ML estimates for real and hypothetical materials (not first-principles results):

- Cu2 Hf4 Pt5 Si4 Zn2 [R-3m, rhombohedral]: ML-r2SCAN meta-GGA phonon-limited resistivity at 300 K 47 μΩ cm
- BeTi2Fe3 [P-3m1]: ML-r2SCAN meta-GGA phonon-limited resistivity at 300 K 25.0 μΩ cm
- Eu1 Mg2 Zn2 [I4/mmm, tetragonal]: ML-DFT (PBEsol) phonon-limited resistivity at 300 K 15.5 μΩ cm
- Sm2PdP2 [P63/mmc]: ML-r2SCAN meta-GGA phonon-limited resistivity at 300 K 58 μΩ cm
- Si2 Ta1 Ti1 Zr2 [P4/nmm, tetragonal]: ML-r2SCAN meta-GGA phonon-limited resistivity at 300 K 22.4 μΩ cm
- MoPd2 [P63/mmc]: ML-DFT (PBEsol) phonon-limited resistivity at 300 K 22.2 μΩ cm
- Hf2 N3 Sc1 [P-3m1, trigonal]: ML-r2SCAN meta-GGA phonon-limited resistivity at 300 K 14.2 μΩ cm
- La6 Se1 Sr23 [Fm-3m, cubic]: ML-r2SCAN meta-GGA phonon-limited resistivity at 300 K 127 μΩ cm
- Mg6 N5 [C2/m, monoclinic]: ML-r2SCAN meta-GGA phonon-limited resistivity at 300 K 70 μΩ cm
- Au1 Rh1 Y2 [P-3m1, trigonal]: ML-r2SCAN meta-GGA phonon-limited resistivity at 300 K 18.8 μΩ cm
- Hf2GaN [P63/mmc]: ML-PBEsol + SOC phonon-limited resistivity at 300 K 22.8 μΩ cm
- NiCu3 [Pm-3m]: ML-r2SCAN meta-GGA phonon-limited resistivity at 300 K 2.89 μΩ cm
- Cs1 P2 Rh2 [Pmm2, orthorhombic]: ML-r2SCAN meta-GGA phonon-limited resistivity at 300 K 30.6 μΩ cm
- Zr5C [R-3m]: ML-r2SCAN meta-GGA phonon-limited resistivity at 300 K 79 μΩ cm
- La5YN4 [C2/m]: ML-r2SCAN meta-GGA phonon-limited resistivity at 300 K 89 μΩ cm
- RaCa2Mn2SiGe2 [P3m1]: ML-r2SCAN meta-GGA phonon-limited resistivity at 300 K 116 μΩ cm